Machine-learning estimates, not calculations

surrogate r²SCAN+rVV10 run on I4/mcm Nb5Si3(100) on Pm-3m TmIn3(100) finished: ideal work of separation = 2.91 J m⁻²
surrogate r²SCAN+rVV10 run on trigonal SiO2 (10-10) deposited on orthorhombic OsAs2 (010) finished: ideal work of separation = 1.88 J m⁻²
surrogate r²SCAN+rVV10 run on tetragonal CoSn2 (100) deposited on cubic TiIr3 (111) finished: ideal work of separation = 2.72 J m⁻²
surrogate r²SCAN+rVV10 run on orthorhombic Ag2GeS3 (100) deposited on orthorhombic OsSb2 (101) finished: ideal work of separation = 0.97 J m⁻²
surrogate r²SCAN+rVV10 run on cubic HoRh (110) deposited on cubic CdO (100) (remark: this method failed a lab check: work of separation) finished: ideal work of separation = 2.33 J m⁻²
surrogate r²SCAN+rVV10 run on Ce (001) on top of molybdenum disilicide-structured MoSi2 (101) (remark: this method has passed no lab check, and failed one on pairs that react) finished: ideal work of separation = 3.28 J m⁻²
surrogate r²SCAN+rVV10 run on cubic Co2MnSi (111) deposited on cubic Cu (110) finished: ideal work of separation = 3.84 J m⁻²
surrogate r²SCAN+rVV10 run on rhombohedral Y2C (10-14) deposited on orthorhombic ScSi (001) finished: ideal work of separation = 1.89 J m⁻²